Crystal  Symmetry  Method  ε∞
Mo1 O3  #130  ML-r2SCAN+U and HSE06  5.10
SrMnO3  P63/mmc  ML-HSE06  5.26